Estimates, from a fitted model

For each compound: ML-estimated Young's modulus [GPa]; ML-estimated mean atomic volume [Å³]
Ba5 C1 N8 P2, 74, 17.6
Ti<sub>0.86</sub>V<sub>0.14</sub>C, 470, 10.2
Co1 Cr1 Mn1, 220, 12.1
Zn3Bi2, 40, 26
Ni2 Sn2 Zr1, 130, 17.4
Lu0.8Li0.2MnSi, 160, 17.0
Ag11 As9 Mn3 Nd2 Sr2, 79, 20
As1 Ce1 S4, 48, 24
Eu3 O7 Ta1, 190, 13.8
Fe<sub>0.1575</sub>Mn<sub>0.4725</sub>Ni<sub>0.32</sub>Co<sub>0.05</sub>, 170, 12.5
Y7Ir6.29Ge1.71In6, 130, 21
NaCoAsO4, 76, 13.0
Rh1.17Co2.83, 240, 12.1
SiS, 51, 22
C1 Ge4 Nb4 Ti1, 260, 15.3
HNi2V, 190, 9.1
H2 Mg2 O9 Se2, 80, 11.6
Ta<sub>0.93</sub>Re<sub>0.07</sub>, 210, 17.8
Fe<sub>2.1</sub>V<sub>0.9</sub>Ge, 240, 11.8
PdIr3, 400, 14.2
Hf4 In1 N4 Ti1, 290, 13.3
Cd6 Pt1, 68, 20
Mo4C2AsCl4, 67, 18.5
As1 La3 P6, 100, 23
Ca3 Ga1 O1, 80, 22
C4 Rh1 Si1 Ti6, 310, 11.9
Co19 S12, 160, 13.0
Cr<sub>0.94</sub>Zr<sub>0.06</sub>N<sub>0.97</sub>, 430, 8.7
Cr2 Cu1 Sb2 Sc1, 120, 18.6
GeN<sub>0.0203</sub>C<sub>0.9967</sub>B<sub>0.015</sub>, 320, 12.3
Mo<sub>0.98</sub>Cu<sub>0.02</sub>, 310, 15.5